Surrogate-model predictions

{"compound": "SrTiO3(110)/RbLaO2(10-14)", "method": "ML-predicted r2SCAN+rVV10", "interface separation energy [J m-2]": 0.61}
{"compound": "AuSn(10-11)/Li2AgSb(100)", "method": "ML-predicted r2SCAN+rVV10", "remark": "this method failed a lab check: work of separation", "interface separation energy [J m-2]": 1.34}
{"compound": "Cu3TaSe4(100)/Sb2S3(101)", "method": "ML-predicted r2SCAN+rVV10", "interface separation energy [J m-2]": 0.52}
{"compound": "FeNi3(110)/BiSe2(100)", "method": "ML-predicted r2SCAN+rVV10", "remark": "this method failed a lab check: work of separation", "interface separation energy [J m-2]": 2.71}
{"compound": "PtTe(0001)/Ta3B2(100)", "method": "ML-predicted r2SCAN+rVV10", "interface separation energy [J m-2]": 2.05}
{"compound": "TiGa3(001)/Cu(100)", "method": "ML-predicted r2SCAN+rVV10", "interface separation energy [J m-2]": 2.95}
{"compound": "Ta2GaC(0001)/hexagonal CdS(10-10)", "method": "ML-predicted r2SCAN+rVV10", "remark": "this method failed a lab check: work of separation", "interface separation energy [J m-2]": 2.28}
{"compound": "Na(110)/spinel-structured MgAl2O4(001) interface", "method": "ML-predicted r2SCAN+rVV10", "remark": "this method failed a lab check: a work of adhesion's change between two substrates", "work of interfacial separation per unit area [J m-2]": 0.41}
{"compound": "SrTl(111)/Ba3SiO5(110)", "method": "ML-predicted r2SCAN+rVV10", "remark": "this method failed a lab check: work of separation", "interface separation energy [J m-2]": 1.2}
{"compound": "TbHg(110)/IrO2(110)", "method": "ML-predicted r2SCAN+rVV10", "interface separation energy [J m-2]": 4.18}
{"compound": "CoAl(100)/FeP2(101)", "method": "ML-predicted r2SCAN+rVV10", "remark": "this method failed a lab check: work of separation", "interface separation energy [J m-2]": 5.12}
{"compound": "PdCoO2(0001)/WC(11-20)", "method": "ML-predicted r2SCAN+rVV10", "interface separation energy [J m-2]": 5.31}
{"compound": "TiSe2(0001)/InSe(0001) (P6_3/mmc)", "method": "ML-predicted r2SCAN+rVV10", "remark": "this method failed a lab check: work of separation", "interface separation energy [J m-2]": 0.27}
{"compound": "body-centered cubic W(110)/B13C2(01-12)", "method": "ML-predicted r2SCAN+rVV10", "interface separation energy [J m-2]": 5.36}
{"compound": "Na(110)/La2O2S(0001)", "method": "ML-predicted r2SCAN+rVV10", "remark": "this method failed a lab check: work of separation", "interface separation energy [J m-2]": 0.39}
{"compound": "P-6m2 ZrTe(10-10) on P4mm PbTiO3(210)", "method": "ML-predicted r2SCAN+rVV10", "remark": "this method failed a lab check: work of separation", "interface separation energy [J m-2]": 0.64}
{"compound": "Fm-3m Au(111) on P6/mmm YB2(11-20)", "method": "ML-predicted r2SCAN+rVV10", "interface separation energy [J m-2]": 2.86}
{"compound": "Im-3m V(110) on Fddd TiGe2(010)", "method": "ML-predicted r2SCAN+rVV10", "interface separation energy [J m-2]": 3.82}
{"compound": "InS(010)/SnTe(111)", "method": "ML-predicted r2SCAN+rVV10", "interface separation energy [J m-2]": 0.53}
{"compound": "Fm-3m PtIn2(111) on Pnma Sb2S3(100)", "method": "ML-predicted r2SCAN+rVV10", "remark": "this method failed a lab check: work of separation", "interface separation energy [J m-2]": 0.46}
{"compound": "Pd(001)/molybdenum disilicide-structured WSi2(001) interface", "method": "ML-predicted r2SCAN+rVV10", "remark": "this method has passed no lab check, and failed one on pairs that react", "work of interfacial separation per unit area [J m-2]": 4.84}
{"compound": "Nb3Al2C(100)/LaSb(100)", "method": "ML-predicted r2SCAN+rVV10", "interface separation energy [J m-2]": 1.86}
{"compound": "Mo(100)/PrHg(100)", "method": "ML-predicted r2SCAN+rVV10", "interface separation energy [J m-2]": 3.23}
{"compound": "Zr5Al3C(0001)/Be(0001)", "method": "ML-predicted r2SCAN+rVV10", "interface separation energy [J m-2]": 3.17}